Estimates for ideal, clean interfaces

Mo(110) on HfGeO<sub>4</sub>(001) | surrogate r2SCAN+rVV10 (remark: this method failed a lab check: a work of adhesion's change between two substrates) | work of interfacial separation per unit area 2.4 J/m^2
Fe(110) on top of ScGe<sub>2</sub>(021) | surrogate r2SCAN+rVV10 | interface separation energy 3.2 J/m^2